crystal, symmetry, method, imaginary part of the interband dielectric function at 0.75 eV
PuCo3Cu12Ni3Pd3, P2/m, ML-r2SCAN meta-GGA, 63